compound, space group, functional, bulk resistivity × electron mean free path [×10⁻¹⁶ Ω m²]
Ga2Ca4Bi3F2, I4/mmm, ML-r2SCAN+rVV10, 40.9
Sc₁₂Zn₂In₃Ga₁₈Ag₅, Fmm2, ML-DFT-r2SCAN, 25.4
Y₆ErCr₂Si₄C, P2₁/c, ML-DFT-r2SCAN, 57.7
HfScGe, P6̄2m, ML-DFT-r2SCAN, 23.8
Ho₃Cu₆Sn₅, Immm, ML-DFT-r2SCAN, 26.8
PdBi₃, Pnma, ML-r2SCAN+rVV10, 21.9
Pa2Al13Ga13, I4/mmm, ML-DFT-r2SCAN, 17.2
Pd₆Sn₅, C2/c, ML-DFT-r2SCAN, 20.1